ML estimates for possibly hypothetical materials:

Within ML-r2SCAN shifted to the HSE06 gap, Ba3WN4 [C2/c] is found to have a direct optical absorption onset E_onset at 10 μm⁻¹ of 3.44 eV.
MnMo2Rh9 [P1, #1] was studied in ML-DFT (r2SCAN), where its reflectivity at 550 nm equals 70.5 %.
Within ML-r2SCAN+U shifted to the HSE06 gap, K3CoO3 [P63/m, #176] is found to have a birefringence Δn at long wavelengths of 0.183.
Within ML-r2SCAN with HSE06's shift, amorphous Bi45Ta36Zr19 oxide (remark: a learned potential made the glass; this method failed a lab check) is found to have a refractive index n at λ = 633 nm of 2.268.
CuNi30AlO32 [P4/mmm, #123] was studied in ML-DFT (r2SCAN), where its volume equals 8.98 Å^3/atom.
LaRu2Ir3 [P4/mmm, #123] was studied in ML-DFT (r2SCAN), where its wavelength of the reflectance dip equals 465 nm.
Sr2IrPtZn6 [Fm-3m, #225] was studied in ML-DFT (r2SCAN), where its volume-normalized absorption cross section of a small nanosphere in water (400–700 nm) equals 11.6 μm²/μm³.
Ti4Mo2C3Pd3 [C2/c, #15] was studied in ML-DFT (r2SCAN), where its minimum plasma frequency equals 2.31 eV.
Within ML-DFT (r2SCAN), HfPdCuAl [P63mc, #186] is found to have an absorptive part ε_2 of the interband dielectric function averaged from 800 to 2500 nm of 24.5.
Within ML-DFT (r2SCAN), CoNi2Al4 [R-3m, #166] is found to have a real part of the dielectric constant at a wavelength of 633 nm of -3.3.
Within ML-r2SCAN+U, SrMgCoF6 [P42nm, #102] is found to have a single-crystal elastic constant C66 of 70.5 GPa.
A neutral W vacancy defect (v_W) in W6Si5 [Ibam, #72] (tungsten-rich environment) was studied in ML-DFT (r2SCAN), where its formation energy without structural relaxation equals 1.21 eV.
Within ML-r2SCAN shifted to the HSE06 gap, La2ScCuS5 [Pnma, #62] is found to have a direct optical absorption onset E_onset at 1 μm⁻¹ of 2.04 eV.
Within ML-r2SCAN+U, Rb3Ti2Cu2B3S6O30 [P2/m] is found to have a gap to the next-higher conduction band in the same spin channel of 0.01 eV.
CaLaNb8Ni6Pd [I212121, #24] was studied in ML-DFT (r2SCAN), where its Pugh's ductility index (B/G) equals 3.18.
the (100) Pd3Ir surface [Fm-3m, #225] was studied in ML-DFT (r2SCAN), where its average surface stress (f_xx + f_yy)/2 (positive in tension) equals 2.25 N/m.